{"formula": "CsTiBr3", "sg": "C2/m", "xc": "ML-r2SCAN+U", "formation energy [eV per atom]": -1.72}
{"formula": "La2Mg2ZnNiAg4", "sg": "P4mm", "xc": "ML-r2SCAN", "incompressibility [GPa]": 66}
{"formula": "BaMg3TiN4", "sg": "Cm", "case": "B substituting for N", "xc": "ML-HSE06", "remark": "further charges may be stable", "(−/0) thermodynamic transition level above the valence band edge [eV]": 1.81}
{"formula": "AgInO(AsO4)", "sg": "Pbam", "xc": "ML-HSE06", "predicted band-gap energy [eV]": 1.98}
{"formula": "glassy 61.9HfO2-19La2O3-13.1SiO2-6PbO (mol%)", "xc": "ML-r2SCAN+rVV10", "remark": "a learned potential made the glass", "Young modulus [GPa]": 102}
{"formula": "SrCa5S6", "sg": "C2/m", "case": "(001) surface, from the bulk band edges", "xc": "ML-HSE06", "ionisation energy [eV]": 4.81}
{"formula": "CuAgVO6", "sg": "P-421m", "case": "neutral O vacancy, O-rich", "xc": "ML-r2SCAN", "formation enthalpy [eV]": -0.11}
{"formula": "P4/mmm MnIr(110) on Pnma SrGd2O4(100)", "xc": "ML-r2SCAN+rVV10 with HSE06 band edges", "remark": "this method failed a lab check; 4f levels left out", "Ec − EF at the interface [eV]": 2.52}
{"formula": "NiTiMoO6", "sg": "P21/m", "case": "(0 0 1) surface plane, from the bulk band edges", "xc": "ML-HSE06", "ionisation energy [eV]": 8.59}
{"formula": "glassy Ge23Ga20Si51S6", "xc": "an ML model of a learned potential", "ρ_mass [g/cm^3]": 4.13}
{"formula": "AgInTe2(110) (I-42d)/ZrO2(110) (Pca21) heterointerface", "xc": "ML-r2SCAN+rVV10 with HSE06 band edges", "valence band discontinuity ΔEv (positive if higher in AgInTe2) [eV]": 2.94}
{"formula": "Cu3NbS4(110) (P-43m)/Li3N(10-10) (P6/mmm) interface", "xc": "ML-r2SCAN+rVV10", "remark": "this method failed a lab check", "work of separation (WoS) [J/m²]": 1.08}